Estimates for ideal, clean interfaces

{"formula": "cubic HoTe(100)/trigonal HfS2(0001) interface", "xc": "estimated r2SCAN+rVV10", "remark": "this method failed a lab check: work of separation", "work of separation [J/m²]": 0.7}
{"formula": "inverse perovskite Ti3InN(100)/orthorhombic Sr2In2O5(100) interface", "xc": "estimated r2SCAN+rVV10", "remark": "this method failed a lab check: work of separation", "work of separation [J/m²]": 4.87}